The ML-estimated incompressibility of MgZrF6 is of order 56 gigapascals.